Machine-learning estimates for materials that may not exist (not first-principles results)

| Compound | Symmetry | System | Functional | Remark | Result |
|---|---|---|---|---|---|
| Mg0.1875Zn0.8125O/In0.125Al0.375Ga0.5N on Al0.5625Ga0.4375N(0001) | - | - | ML-HSE06 + spin-orbit coupling | this method failed a lab check | valence band step from In0.125Al0.375Ga0.5N to Mg0.1875Zn0.8125O 0.0 eV |
| Sr2TiO3F2 | P4/nmm | La on Sr's site, in the growth that favours it most | ML-r²SCAN with HSE06 band edges | further charges may be stable | formation energy ΔE_f with the Fermi level at the center of the bandgap -1.1 eV |
| AlGaN2(0001)–VPt2 interface | - | - | ML-DFT-r2SCAN | - | interfacial energy 1.7 J m⁻² |
| Ir2FeSn | P4/mmm | (113) surface | ML-DFT-r2SCAN | - | ΔE_ads(NH3) at the r²SCAN level -0.8 eV |
| PtY2ZnSn2Bi2 | Cmmm | - | ML-r²SCAN+rVV10 | - | compression modulus 74 GPa |
| Ba3SrBrF7 | C2 | - | an ML model of an optimally tuned hybrid with spin-orbit coupling | - | estimated band gap 8.9 eV |
| Ir3Co(10-10) surface | P6_3/mmc | - | ML-DFT-r2SCAN | - | vacuum work function 5.2 eV |
| crystalline W3MoN4 on amorphous HfO2 | - | - | ML-DFT-r2SCAN | a learned potential made the glass; this method failed a lab check | gate electrode EWF 4.8 eV |